A fitted model's guesses for materials that may not exist (not first-principles results):

At the ML-r2SCAN shifted to the HSE06 gap level, K2SrV2CdO8 (space group P-1) shows a 589 nm birefringence of 0.039. At the ML-r2SCAN+U shifted to the HSE06 gap level, TmCrTeO6 (space group P-31c) shows a 589 nm birefringence of 0.093. At the ML-r2SCAN shifted to the HSE06 gap level, Rb6SrAgRh4F21 (space group P42nm) shows a 589 nm birefringence of 0.0190. According to ML-r2SCAN shifted to the HSE06 gap, Hf12O23 (space group P1) has a 589 nm birefringence of 0.205. According to ML-r2SCAN shifted to the HSE06 gap, Na2SrGeS4 (space group I-42m) has a 589 nm birefringence of 0.027. According to ML-r2SCAN shifted to the HSE06 gap, Na2LaNdF8 (space group P3) has a 589 nm birefringence of 0.0067. At the ML-r2SCAN shifted to the HSE06 gap level, Ca2TiO4 (space group C2) shows a 589 nm birefringence of 0.058. According to ML-r2SCAN+U shifted to the HSE06 gap, CoPbF4 (space group C2) has a 589 nm birefringence of 0.039. According to ML-r2SCAN shifted to the HSE06 gap+SOC, SnBiSbS6 (space group P-31c) has a 589 nm birefringence of 0.28. At the ML-r2SCAN shifted to the HSE06 gap+SOC level, Ba8CrAs3Pb4F36 (space group Cmcm) shows a 589 nm birefringence of 0.0173. At the ML-r2SCAN shifted to the HSE06 gap level, Sr6Ca3HfW3O20 (space group C2/m) shows a 589 nm birefringence of 0.0161. According to ML-r2SCAN+rVV10 shifted to the HSE06 gap, B2OS2 (space group P1) has a 589 nm birefringence of 0.50. At the ML model of an independent-particle absorption spectrum (r2SCAN, shifted to HSE06's gap) level, Li2TiCrO6 (space group P2/c) shows a 589 nm birefringence of 0.27. At the ML-r2SCAN+rVV10 shifted to the HSE06 gap level, Ge14H18Br2I2N2 (space group P-1) shows a 589 nm birefringence of 0.31. According to ML-r2SCAN shifted to the HSE06 gap, Ag2TeS3 (space group Cc) has a 589 nm birefringence of 0.30. According to ML-r2SCAN+rVV10 shifted to the HSE06 gap, C10H9Br3O2 (space group P-1) has a 589 nm birefringence of 0.29. According to ML-r2SCAN shifted to the HSE06 gap, Cu2BaSe2 (space group P2_1) has a 589 nm birefringence of 0.30. According to ML-r2SCAN+U shifted to the HSE06 gap, MgMnV4O12 (space group P1) has a 589 nm birefringence of 0.211. According to ML-r2SCAN+rVV10 shifted to the HSE06 gap, SrCaCdAsP (space group Cmc21) has a 589 nm birefringence of 0.136. According to ML-r2SCAN shifted to the HSE06 gap, Mn2AsF5 (space group Cmcm) has a 589 nm birefringence of 0.169. According to ML-r2SCAN shifted to the HSE06 gap, NiHf2Se4 (space group Cm) has a 589 nm birefringence of 0.66. According to ML-r2SCAN+rVV10 shifted to the HSE06 gap, NaIn2AgTe4 (space group P-4m2) has a 589 nm birefringence of 0.164. At the ML-r2SCAN+rVV10 shifted to the HSE06 gap level, Si8H14O5 (space group P2_1) shows a 589 nm birefringence of 0.041. According to ML-r2SCAN+rVV10 shifted to the HSE06 gap, Sr7CaZr8Cl48 (space group I4/mmm) has a 589 nm birefringence of 0.0147. At the ML-r2SCAN shifted to the HSE06 gap level, CrTiVSe4 (space group Cm) shows a 589 nm birefringence of 0.60. According to ML-r2SCAN shifted to the HSE06 gap, Na2Sr2NiRuO10 (space group P-3) has a 589 nm birefringence of 0.36. According to ML-r2SCAN shifted to the HSE06 gap, Ca3TiO5 (space group R-3m) has a 589 nm birefringence of 0.035. According to ML-r2SCAN shifted to the HSE06 gap, Cu3TaSe2Te2 (space group Cmm2) has a 589 nm birefringence of 0.151. According to ML-r2SCAN shifted to the HSE06 gap, CaMgAs4P4 (space group C222) has a 589 nm birefringence of 0.57. At the ML-r2SCAN+rVV10 shifted to the HSE06 gap level, Hg2(HF)(OH)2F2 (space group P2_1) shows a 589 nm birefringence of 0.116. According to ML-r2SCAN shifted to the HSE06 gap+SOC, Cs3LaP2O6 (space group P-3m1) has a 589 nm birefringence of 0.046. According to ML-r2SCAN+rVV10 shifted to the HSE06 gap, Te18H16Hf2O2S2 (space group P-1) has a 589 nm birefringence of 1.30.